Machine-learning estimates for known or invented materials.

Task: estimate the ML-r2SCAN+rVV10 with HSE06 band edges result for Fm-3m SrS(100) on P42/mnm MgF2(110).
Answer: valence offset (film less substrate) 5.46 eV

Task: estimate the ML-DFT-r2SCAN result for BiRhTeO6 (space group P312).
Answer: electron effective mass 0.87 m_e